Estimated by a model fitted to DFT

Task: estimate the estimated r2SCAN+rVV10 result for the WC(112̄0) [P6̄m2]/BaTe(100) [Fm3̄m] interface (remark: this method failed a lab check: work of separation).
Answer: work of separation 1.63 J m⁻²

Task: estimate the estimated r2SCAN+rVV10 result for the ZrN(100) [Fm3̄m]/CrO₂(100) [P4₂/mnm] interface.
Answer: work of separation 3.25 J m⁻²

Task: estimate the estimated r2SCAN+rVV10 result for the VP(101̄0) [P6₃/mmc]/PbSe(100) [Fm3̄m] interface (remark: this method failed a lab check: work of separation).
Answer: work of separation 0.76 J m⁻²

Q: What does estimated r2SCAN+rVV10 give for Pb(111) on top of polar orthorhombic hafnia-structured HfO₂(100) (remark: this method failed a lab check: a work of adhesion's change between two substrates)?
A: The work of separation is 0.48 J m⁻².

Q: What does estimated r2SCAN+rVV10 give for the W(110) [Im3̄m]/Ag₂O(110) [Pn3̄m] interface (remark: this method failed a lab check: work of separation)?
A: The work of separation is 3.8 J m⁻².

Task: estimate the estimated r2SCAN+rVV10 result for Cu(111) on top of W₂C(111) (remark: this method has passed no lab check, and failed one on pairs that react).
Answer: work of separation 3.15 J m⁻²

Q: What does estimated r2SCAN+rVV10 give for the MgB₂(101̄1) [P6/mmm]/MgAl₂Se₄(0001) [R3̄m] interface (remark: this method failed a lab check: work of separation)?
A: The work of separation is 0.35 J m⁻².

Q: What does estimated r2SCAN+rVV10 give for Ni(001) on top of AlF₃(112̄0) (remark: this method failed a lab check: a work of adhesion's change between two substrates)?
A: The work of separation is 0.4 J m⁻².

Task: estimate the estimated r2SCAN+rVV10 result for the Hf₅Ge₃(101̄0) [P6₃/mcm]/ThTe(110) [Pm3̄m] interface.
Answer: work of separation 2.65 J m⁻²

Task: estimate the estimated r2SCAN+rVV10 result for P-62m TaN(10-11) on P4/mmm CoPt(001).
Answer: work of separation 3.88 J m⁻²

Q: What does estimated r2SCAN+rVV10 give for the YSi₂(001) [I4₁/amd]/Ca₂Si(001) [Pnma] interface (remark: this method failed a lab check: work of separation)?
A: The work of separation is 1.47 J m⁻².

Q: What does estimated r2SCAN+rVV10 give for the Zr(101̄1) [P6₃/mmc]/BaTiO₃(100) [Amm2] interface (remark: this method failed a lab check: work of separation)?
A: The work of separation is 2.92 J m⁻².

Q: What does estimated r2SCAN+rVV10 give for the SrSn(001) [Cmcm]/Ru(0001) [P6₃/mmc] interface?
A: The work of separation is 2.23 J m⁻².

Task: estimate the estimated r2SCAN+rVV10 result for the Sn(110) [I4₁/amd]/BaMg₂Bi₂(0001) [P3̄m1] interface (remark: this method failed a lab check: work of separation).
Answer: work of separation 0.77 J m⁻²

Q: What does estimated r2SCAN+rVV10 give for the CuS(0001) [P6₃/mmc]/ZnCN₂(110) [I4̄2d] interface (remark: this method failed a lab check: work of separation)?
A: The work of separation is 0.6 J m⁻².

Q: What does estimated r2SCAN+rVV10 give for the CdF₂(111) [Fm3̄m]/Rb₂Te(111) [Fm3̄m] interface?
A: The work of separation is 0.26 J m⁻².